# ML estimates for materials that may not exist

When tetragonal BaS3(100) on top of wurtz-stannite AgCd2GaS4(100), fit 2 is calculated with ML-r2SCAN+rVV10 with HSE06 band edges, the VBO (BaS3 − AgCd2GaS4) is 0.2 eV.

When Fm-3m BaF2(111) on P-4m2 Ga2AsP(112) [zincblende (110)], fit 3 is calculated with ML-r2SCAN+rVV10 with HSE06 band edges, the VBO (BaF2 − Ga2AsP) is -5.4 eV.

When rhombohedral MgCN2(01-12) on top of cubic Ge(111), fit 4 is calculated with ML-r2SCAN+rVV10 with HSE06 band edges, the VBO (MgCN2 − Ge) is -2.7 eV.

When orthorhombic CaCl2(100) on top of paraelectric BaAl2O4(0001) is calculated with ML-r2SCAN+rVV10 with HSE06 band edges, the VBO (CaCl2 − BaAl2O4) is -0.1 eV.

We ran ML-r2SCAN+rVV10 with HSE06 band edges on Pna21 BiInO3(110) on P42/mnm MgF2(100) and found that its VBO (BiInO3 − MgF2) is 4.1 eV.

When rhombohedral MoS2(0001) on top of ferroelectric orthorhombic ZrO2(100) is calculated with ML-r2SCAN+rVV10 with HSE06 band edges, the VBO (MoS2 − ZrO2) is 2.6 eV.

When orthorhombic SrGd2O4(100) on top of tetragonal BaTiO3(100) is calculated with ML-r2SCAN+rVV10 with HSE06 band edges (remark: 4f levels left out), the VBO (SrGd2O4 − BaTiO3) is 0.2 eV.

When rhombohedral YI3(0001) on top of trigonal SrMg2Bi2(0001) is calculated with ML-r2SCAN+rVV10 with HSE06 band edges, the VBO (YI3 − SrMg2Bi2) is -3.4 eV.

When cubic KNiF3(100) on top of tetragonal InGaAs2(100) [zincblende (110)] is calculated with ML-r2SCAN+rVV10 with HSE06 band edges, the VBO (KNiF3 − InGaAs2) is -2.9 eV.

We ran ML-r2SCAN+rVV10 with HSE06 band edges on cubic BaSnO3(100) on top of cubic SrTiO3(100) and found that its VBO (BaSnO3 − SrTiO3) is -0.5 eV.

When F-43m LiZnN(110) on P213 ZrOS(100) is calculated with ML-r2SCAN+rVV10 with HSE06 band edges, the VBO (LiZnN − ZrOS) is 1.0 eV.

We ran ML-r2SCAN+rVV10 with HSE06 band edges on tetragonal NdOBr(001) on top of hexagonal ZnO(11-20) (remark: 4f levels left out) and found that its VBO (NdOBr − ZnO) is -1.1 eV.

We ran ML-r2SCAN+rVV10 with HSE06 band edges on perovskite CaSnO3(010) on top of half-Heusler LiAlSi(110) and found that its VBO (CaSnO3 − LiAlSi) is -3.7 eV.

When tetragonal BaWO4(001) on top of CoInS2(110) (I-42d) is calculated with ML-r2SCAN+rVV10 with HSE06 band edges, the VBO (BaWO4 − CoInS2) is -3.1 eV.

We ran ML-r2SCAN+rVV10 with HSE06 band edges on cubic CsH(100) on top of cubic HfO2(111) and found that its VBO (CsH − HfO2) is 3.4 eV.

When orthorhombic AlTaO4(010) on top of corundum-type Mg4Nb2O9(0001) is calculated with ML-r2SCAN+rVV10 with HSE06 band edges, the VBO (AlTaO4 − Mg4Nb2O9) is 0.4 eV.

We ran ML-r2SCAN+rVV10 with HSE06 band edges on F-43m GaAs(100) on P63/mmc Al5C3N(0001) and found that its VBO (GaAs − Al5C3N) is 1.2 eV.

We ran ML-r2SCAN+rVV10 with HSE06 band edges on half-Heusler LiZnP(110) on top of Al2SbP(100) (P-4m2) [zincblende (110)] and found that its VBO (LiZnP − Al2SbP) is -0.1 eV.

When monoclinic CaGa4O7(20-1) on top of rhombohedral Bi2GeTe4(0001) is calculated with ML-r2SCAN+rVV10 with HSE06 band edges, the VBO (CaGa4O7 − Bi2GeTe4) is -1.9 eV.

We ran ML-r2SCAN+rVV10 with HSE06 band edges on C2/c CaAl4O7(110) on P42/mnm TiO2(110) and found that its VBO (CaAl4O7 − TiO2) is -0.2 eV.

We ran ML-r2SCAN+rVV10 with HSE06 band edges on orthorhombic BaTiO3(100) on top of tetragonal BaCu2O2(001) and found that its VBO (BaTiO3 − BaCu2O2) is -1.1 eV.

When orthorhombic SrBi2Ta2O9(100) on top of orthorhombic AlGaN2(010) [wurtzite (10-10)] is calculated with ML-r2SCAN+rVV10 with HSE06 band edges, the VBO (SrBi2Ta2O9 − AlGaN2) is -0.7 eV.

When tetragonal SnO2(100) on top of orthorhombic MoO3(100) is calculated with ML-r2SCAN+rVV10 with HSE06 band edges, the VBO (SnO2 − MoO3) is 0.9 eV.

When tetragonal GeO2(110) on top of rhombohedral InGaZnO4(11-20) is calculated with ML-r2SCAN+rVV10 with HSE06 band edges, the VBO (GeO2 − InGaZnO4) is -1.3 eV.